Within ML-r2SCAN, Cs2PdF4 (P4/mmm) is found to have an electron mass (in the ab plane) of 3 m_e.
Within ML-r2SCAN with HSE06 band edges, the point defect Fe<sub>Ga</sub> in GaN (P6<sub>3</sub>mc) (defect formation energy minimized over growth conditions) (remark: further charges may be stable) is found to have a formation energy with Fermi level at valence band top (charge +1) of 0.9 eV.
Within ML-r2SCAN, La3GdGe2 (#71) is found to have a reflectance (650 nm) of 50 %.
Pb<sub>2</sub>YPaO<sub>6</sub> (Pmm2) was studied in ML-r2SCAN shifted to the HSE06 gap, where its direct absorption at 589 nm equals 0 per μm.
Within ML-r2SCAN+U shifted to the HSE06 gap, CoCrO4 (R-3) is found to have an efficiency of an ideal solar cell 0.5 μm thick by direct absorption of 6 %.
Pt<sub>5</sub>InBi (P4/mmm) was studied in ML-r2SCAN, where its resistivity times mean free path along worst axis equals 32 ×10⁻¹⁶ Ω m².
YMgPdCu (F-43m) was studied in ML-r2SCAN, where its lowest plasmon equals 12 eV.
In<sub>0.6875</sub>Ga<sub>0.3125</sub>As<sub>0.5625</sub>P<sub>0.4375</sub>/In<sub>0.4375</sub>Ga<sub>0.5625</sub>As on a (001) GaAs substrate was studied in ML-HSE06 with spin–orbit coupling, where its predicted second layer's gap equals 0.8 eV.